# Properties predicted by machine learning for materials that may not exist (not calculations)

## boron trioxide (B2O3) [Aea2], temperature: 300
ML-r2SCAN meta-GGA results
mean lattice thermal conductivity with one isotope of each element at 300 K by the Boltzmann equation in r2SCAN: 84 W/(m K)

## amorphous In49Al21Ga20Sn10 oxide
ML-r2SCAN+rVV10 results
remark: a learned potential made the glass
Young's modulus: 117 GPa